Machine-learning estimates

compound	space group	functional	lead of parallel spins over the best other order [meV per magnetic atom]
Fe3SbO3	C2/m, no. 12	ML-r2SCAN	-62